# Neural-network predictions for real and hypothetical materials (not calculations)

In$_{0.0625}$Ga$_{0.9375}$Sb–In$_{0.75}$Al$_{0.25}$As$_{0.5}$P$_{0.5}$ heterointerface on a (110) InAs substrate by ML-HSE06 + SOC (remark: this method failed a lab check) => hole barrier from the first layer into the second 0.9 eV